{"formula": "ZrFe2GeO7", "sg": "C2221, no. 20", "xc": "ML-HSE06 hybrid DFT", "ε∞": 4.7}
{"formula": "stack with a mixed oxide of neodymium (75%) and germanium (25%) between amorphous SiO2 and amorphous HfO2", "xc": "ML-r2SCAN meta-GGA", "remark": "a learned potential made the glass; this method failed a lab check; the HfO2 is largely crystalline", "Vth change [V]": -0.46}
{"formula": "Gd2Ge2O7", "sg": "P41212", "case": "interstitial Ge, in the growth that favours it most", "xc": "ML-r2SCAN with HSE06 band edges", "remark": "further charges may be stable", "formation energy with the Fermi level at midgap [eV]": 2.6}
{"formula": "BaZrBi", "sg": "I4/mmm, no. 139", "xc": "ML-r2SCAN+rVV10", "predicted electronic band gap [eV]": 0.0}
{"formula": "monolayer GaS on Al(100)", "xc": "ML-r2SCAN+rVV10", "Wad (unrelaxed) [J m⁻²]": 0.3}
{"formula": "Zr3Ti3Te2O16", "sg": "R3m, no. 160", "case": "V_O migration, ion charge: -2, path: the easiest", "xc": "ML-r2SCAN on a learned potential's paths", "migration barrier [eV]": 0.8}
{"formula": "CaY4Ag5", "sg": "P4/mmm, no. 123", "xc": "ML-r2SCAN meta-GGA", "shear elastic modulus [GPa]": 27}
{"formula": "α-Cr2O3 (0001)/cubic beryllium selenide (110) stack", "xc": "ML-r2SCAN+rVV10 with HSE06 band edges", "valence-band edge of the film above that of the substrate [eV]": -1.1}